Rough figures, taken from calculations and perturbed at random

Task: estimate the approximate HSE result for Sb migration by the interstitial mechanism in Y2O3 [Ia-3] (bixbyite, charge +5) (remark: r2SCAN's barrier changed by -0.42 eV from the smaller supercell to the larger, so it may not be converged in the cell's size; In r2SCAN a form with the displaced host atom further from the guest, or the host further rearranged, lies up to 0.3 eV below the lowest compact form).
Answer: energy barrier for three-dimensional migration 2.04 eV

Task: estimate the approximate HSE result for the F–H complex (F_O–H_i) in InGaZnO4 [P2/m, no. 10] (an ordered alloy).
Answer: pairing energy for p-type limit, E_F = E_v (positive if bound) -0.02 eV

Task: estimate the approximate HSE result for the C–C complex (C_Ge–C_Ge) in Ge.
Answer: pairing energy for C_Ge^{×} + C_Ge^{×} + 3 e⁻ ⇌ (C_Ge–C_Ge)′′′ (positive if bound) -0.72 eV

Task: estimate the approximate r²SCAN result for Ru_i diffusion in ordered zinc-blende Si0.5Ge0.5 [F-43m, no. 216] (neutral, unpaired electrons: 2) (remark: The search reached its limit of time before it had tried every likely hop, so a lower path is likelier than usual).
Answer: energy barrier for three-dimensional migration 1.54 eV

Q: What does approximate r²SCAN give for Se migration by the vacancy mechanism in ZnTe [F-43m] (zinc-blende, on Te's site, paired with a vacancy of Te, charge +2)?
A: The energy barrier for three-dimensional migration is 1.77 eV.

Q: What does approximate HSE give for the N–H complex (N_O–H_i) in rhombohedral LaAlO3 (remark: the host may rearrange around N_O–H_i(+2))?
A: The pairing energy for N_O^{•} + H_i^{•} ⇌ (N_O–H_i)^{••} (positive if bound) is 0.87 eV.

Q: What does approximate r²SCAN give for Au migration by the interstitial mechanism in GaN [P63mc] (wurtzite, charge +1)?
A: The migration barrier within the (0 0 1) plane is 1.25 eV.

Task: estimate the approximate HSE result for the Sc–vacancy complex (Sc_Al–v_Al) in AlN (remark: Sc_Al–v_Al can rearrange into a lower defect; v_Al can rearrange into a lower defect).
Answer: pairing energy for Sc_Al^{×} + v_Al′ ⇌ (Sc_Al–v_Al)′ (positive if bound) 0.6 eV

Q: What does approximate HSE give for Sc on Hf's site next to Sr on Hf's site in monoclinic HfO2 [P21/c] (remark: the host may rearrange around Sc_Hf–Sr_Hf(0); the host may rearrange around Sc_Hf(+1); the host may rearrange around Sr_Hf(+2))?
A: The pairing energy for Fermi level at the host's own trapped hole's level (positive if bound) is 0.58 eV.

Q: What does approximate r²SCAN give for Sb_i diffusion in rhombohedral LiTaO3 [R3c, no. 161] (+3 charge state)?
A: The migration barrier within the (0 0 1) plane is 4.18 eV.

Q: What does approximate HSE give for the Ag–Na complex (Ag_Zn–Na_Zn) in cubic ZnS (remark: the host may rearrange around Ag_Zn–Na_Zn(+1))?
A: The pairing energy for Ag_Zn^{•} + Na_Zn′ + h⁺ ⇌ (Ag_Zn–Na_Zn)^{•} (positive if bound) is 0.97 eV.

Task: estimate the approximate HSE result for the O–S complex (O_C–S_C) in 4H-SiC [P63mc, no. 186].
Answer: (0/+1) level relative to the valence band maximum 2.87 eV

Q: What does approximate HSE give for the Mg–N complex (Mg_Ga–N_O) in β-Ga2O3 (remark: Mg_Ga–N_O(+1) is lower with its parts further apart; Mg_Ga–N_O(+1) has rearranged away from the named sites; the host may rearrange around Mg_Ga–N_O(+1))?
A: The (+1/+3) level relative to the valence band maximum is 1.24 eV.

Q: What does approximate HSE give for the Ge–H complex (Ge_Si–H_i) in beta-Si3N4?
A: The pairing energy for neutral defects (positive if bound) is 0.11 eV.

Task: estimate the approximate HSE result for the Al–N complex (Al_Si–N_Si) in Si.
Answer: pairing energy for Al_Si′ + N_Si^{×} ⇌ (Al_Si–N_Si)′ (positive if bound) 1.57 eV

Task: estimate the approximate HSE result for Hf at the Ge position (Hf_Ge) in alpha-quartz GeO2 [P3121, no. 152].
Answer: (0/+1) level relative to the valence band maximum 0.44 eV